- Ca$_3$Mg$_2$Pd [P4/mmm, tetragonal]: ML-r2SCAN estimated VBM–CBM gap 0.00 eV
- CuGaSc [P$\bar{6}$m2, hexagonal]: ML-r2SCAN estimated VBM–CBM gap 0.00 eV
- Ag$_3$Al$_5$Au$_6$Fe [P6$_3$/mmc, hexagonal]: ML-r2SCAN estimated VBM–CBM gap 0.00 eV
- RhTe$_3$Y$_4$ [P31m, trigonal]: ML-r2SCAN+rVV10 estimated VBM–CBM gap 0.00 eV
- Ge$_3$Li$_5$ [Immm, orthorhombic]: ML-r2SCAN estimated VBM–CBM gap 0.00 eV
- AmCa$_4$O$_5$ [C2/m, monoclinic]: ML-r2SCAN estimated VBM–CBM gap 0.00 eV
- C15 Ni$_2$Y: ML-r2SCAN estimated VBM–CBM gap 0.00 eV
- CuHf$_5$Ni$_4$ [P4/mmm, tetragonal]: ML-r2SCAN estimated VBM–CBM gap 0.00 eV
- Cs3LaPu2Te6 [P-4m2]: ML-r2SCAN+rVV10 estimated VBM–CBM gap 0.57 eV
- Mg$_8$Pd$_2$Sn [C2/m, monoclinic]: ML-r2SCAN estimated VBM–CBM gap 0.00 eV
- CaGe$_3$S$_4$ [Pm$\bar{3}$m, cubic]: ML-r2SCAN+rVV10 estimated VBM–CBM gap 0.10 eV
- ZnCdBrClO2 [Cc]: ML-r2SCAN+rVV10 estimated VBM–CBM gap 1.99 eV
- AuSeTl [Cmcm, orthorhombic]: ML-r2SCAN estimated VBM–CBM gap 0.60 eV
- Mg3Rh2AuSn3 [P-62m]: ML-r2SCAN estimated VBM–CBM gap 0.00 eV
- KSe$_3$Sn [P$\bar{1}$, triclinic]: ML-r2SCAN+rVV10 estimated VBM–CBM gap 1.28 eV
- AuO$_4$Ta [I2$_1$2$_1$2$_1$, orthorhombic]: ML-r2SCAN estimated VBM–CBM gap 1.48 eV